Machine-learning estimates, not calculations

| compound | functional | interfacial work of separation [J/m²] |
|---|---|---|
| I4/mmm Rb2HgO2(001) on I-4 Cu2ZnSnSe4(100) | ML-predicted r2SCAN+rVV10 | 0.28 |